Estimates from a network trained on simulations for materials that may not exist (not first-principles results)

Calculations on La3Sc2Nb10O30 (space group P42/mnm) with ML-PBEsol+U (remark: without LO-TO splitting) yield a highest-frequency Γ mode without LO–TO splitting of 822 cm⁻¹.

Calculations on Ni alloyed with Ru (T = 850 K) with ML-r2SCAN yield a Gibbs free energy of grain boundary segregation of -0.23 eV.

Calculations on FeGaY glass (atomic ratio Fe:Ga:Y = 56:30:14) with ML-r2SCAN (remark: a learned potential made the glass; the modulus is about 15% above a fully relaxed glass's) yield an E of 94 GPa.

With ML-r2SCAN, we obtain for an In6Pd4Ba(11-21) slab (space group P-6m2) a specific surface energy of 0.84 J/m^2.